{"compound": "cubic YP", "space_group": "Fm-3m, cubic", "system": "(100) face", "method": "an ML model of the study of adsorption in HSE06 (starting from r2SCAN's structures)", "E_ads(H) from HSE06 [eV]": 0.66}
{"compound": "interface of CdTe with CdS0.1875Te0.8125 grown on CdTe(001)", "method": "ML-HSE06 + SOC", "remark": "this method failed a lab check", "valence band offset of CdTe with respect to CdS0.1875Te0.8125 [eV]": 0.04}
{"compound": "amorphous Sc2O3-La2O3 (37 mol% La2O3, balance Sc2O3)", "method": "ML-HSE", "remark": "a learned potential made the glass", "estimated Eg including tail states [eV]": 4.94}
{"compound": "orthorhombic CaPb2S3", "space_group": "Immm, orthorhombic", "system": "(011) face", "method": "ML-r2SCAN+rVV10", "surface formation energy [J/m^2]": 0.54}